compound & symmetry & theory & result \\
\hline
Cr$_{2}$Co$_{5}$Ta & I4/mmm, tetragonal & ML-DFT-r2SCAN & D(E$_{F}$) with spin-orbit interaction 0.7 per eV per atom \\
Y$_{4}$Mg$_{3}$Mn$_{18}$Ir$_{3}$Pt$_{15}$ & P4mm, tetragonal & ML-DFT-r2SCAN & T$_{MF}$ 856 K \\